Estimates for ideal, clean interfaces

Task: estimate the estimated r²SCAN+rVV10 result for TaB(010) (Cmcm)/HgCdO$_2$(100) (C2/m) (remark: this method failed a lab check: work of separation).
Answer: work of separation (WoS) 3.8 J m⁻²

Task: estimate the estimated r²SCAN+rVV10 result for Ba(110)/α-MoB-type WB(112) (remark: this method has passed no lab check, and failed one on pairs that react).
Answer: interfacial cleavage energy 2.1 J m⁻²

Task: estimate the estimated r²SCAN+rVV10 result for Bi$_2$Al$_4$O$_9$(010) (Pbam)/BP(110) (F$\bar{4}$3m).
Answer: work of separation (WoS) 0.7 J m⁻²

Task: estimate the estimated r²SCAN+rVV10 result for CuAu$_3$(111) (Pm$\bar{3}$m)/AlAs(110) (F$\bar{4}$3m) (remark: this method failed a lab check: work of separation).
Answer: work of separation (WoS) 1.5 J m⁻²

Q: What does estimated r²SCAN+rVV10 give for Cmmm Ta5B6(010) on Imma BaPbO3(121) (remark: this method failed a lab check: work of separation)?
A: The work of separation (WoS) is 3.2 J m⁻².

Task: estimate the estimated r²SCAN+rVV10 result for Pd$_2$Ge(11$\bar{2}$1) (P$\bar{6}$2m)/LaPt$_2$(111) (Fd$\bar{3}$m).
Answer: work of separation (WoS) 2.9 J m⁻²

Task: estimate the estimated r²SCAN+rVV10 result for R-3m Ba3Nb2O8(0001) on Pmn21 Cu2CdSiS4(110).
Answer: work of separation (WoS) 0.6 J m⁻²

Task: estimate the estimated r²SCAN+rVV10 result for P63/mmc Hf3Al3C5(0001) on Fm-3m CaS(100) (remark: this method failed a lab check: work of separation).
Answer: work of separation (WoS) 0.9 J m⁻²

Task: estimate the estimated r²SCAN+rVV10 result for Pd(001)/TiAl-terminated antiperovskite-type Ti$_3$AlN(111) (remark: this method has passed no lab check, and failed one on pairs that react).
Answer: interfacial cleavage energy 5.2 J m⁻²

Task: estimate the estimated r²SCAN+rVV10 result for Sc$_2$O$_2$S(0001) (P6$_3$/mmc)/InSe(0001) (P$\bar{6}$m2).
Answer: work of separation (WoS) 0.2 J m⁻²

Task: estimate the estimated r²SCAN+rVV10 result for Hf$_3$Ge$_2$(100) (P4/mbm)/Mo$_5$Si$_3$(110) (I4/mcm).
Answer: work of separation (WoS) 4 J m⁻²

Q: What does estimated r²SCAN+rVV10 give for Sn(100)/FeSi-type RhSi(110) (remark: this method has passed no lab check, and failed one on pairs that react)?
A: The interfacial cleavage energy is 1.5 J m⁻².

Q: What does estimated r²SCAN+rVV10 give for P-3m1 Ti2O(01-11) on R-3m KErS2(10-14) (remark: this method failed a lab check: work of separation)?
A: The work of separation (WoS) is 1.3 J m⁻².

Task: estimate the estimated r²SCAN+rVV10 result for Fm-3m NdSe(100) on Fm-3m ScN(100) (remark: this method failed a lab check: work of separation).
Answer: work of separation (WoS) 0.9 J m⁻²

Q: What does estimated r²SCAN+rVV10 give for Ni(001)/BN(110) (zinc blende type) (remark: this method failed its lab check)?
A: The interfacial cleavage energy is 2.3 J m⁻².

Q: What does estimated r²SCAN+rVV10 give for AuSn$_4$(001) (Ccce)/Ti$_5$Si$_4$(100) (P4$_1$2$_1$2)?
A: The work of separation (WoS) is 2 J m⁻².